the junction between GaAs$_{0.0625}$P$_{0.3125}$Sb$_{0.625}$ and SiGe (Ge fraction 0.5625) on Si$_{0.6875}$Ge$_{0.3125}$(001) was studied in ML-HSE06 + SOC (remark: this method failed a lab check), where its conduction band offset of Si$_{0.4375}$Ge$_{0.5625}$ with respect to GaAs$_{0.0625}$P$_{0.3125}$Sb$_{0.625}$ equals -0.15 eV. Within ML-HSE06 + SOC, InAs/Hg0.25Zn0.1875Mg0.5625S on GaAs(001) (remark: this method failed a lab check) is found to have a conduction band offset of Hg$_{0.25}$Zn$_{0.1875}$Mg$_{0.5625}$S with respect to InAs of 0.52 eV. the junction between In$_{0.625}$Al$_{0.25}$Ga$_{0.125}$As and Al$_{0.6875}$Ga$_{0.3125}$As$_{0.3125}$Sb$_{0.6875}$ on InP(001) was studied in ML-HSE06 + SOC (remark: this method failed a lab check), where its conduction band offset of Al$_{0.6875}$Ga$_{0.3125}$As$_{0.3125}$Sb$_{0.6875}$ with respect to In$_{0.625}$Al$_{0.25}$Ga$_{0.125}$As equals 0.81 eV. Al0.5625Ga0.4375N/In0.0625Al0.3125Ga0.625N on GaN(0001) was studied in ML-HSE06 + SOC (remark: this method failed a lab check), where its conduction band offset of In$_{0.0625}$Al$_{0.3125}$Ga$_{0.625}$N with respect to Al$_{0.5625}$Ga$_{0.4375}$N equals -0.50 eV. the junction between SiGe (Ge fraction 0.84375) and AlGaAs (Al fraction 0.3125) on Si$_{0.0625}$Ge$_{0.9375}$(001) was studied in ML-HSE06 + SOC (remark: this method failed a lab check), where its conduction band offset of Al$_{0.3125}$Ga$_{0.6875}$As with respect to Si$_{0.15625}$Ge$_{0.84375}$ equals 0.13 eV. the junction between ZnSe and SiGe (Ge fraction 0.21875) on ZnSe(110) was studied in ML-HSE06 + SOC (remark: this method failed a lab check), where its conduction band offset of Si$_{0.78125}$Ge$_{0.21875}$ with respect to ZnSe equals -0.26 eV. In0.375Al0.625N/Al0.9375Ga0.0625N on GaN(0001) was studied in ML-HSE06 + SOC (remark: this method failed a lab check), where its conduction band offset of Al$_{0.9375}$Ga$_{0.0625}$N with respect to In$_{0.375}$Al$_{0.625}$N equals 1.62 eV. Within ML-HSE06 + SOC, the junction between In$_{0.0625}$Al$_{0.6875}$Ga$_{0.25}$N and InGaN (In fraction 0.1875) on AlN(0001) (remark: this method failed a lab check) is found to have a conduction band offset of In$_{0.1875}$Ga$_{0.8125}$N with respect to In$_{0.0625}$Al$_{0.6875}$Ga$_{0.25}$N of -1.15 eV.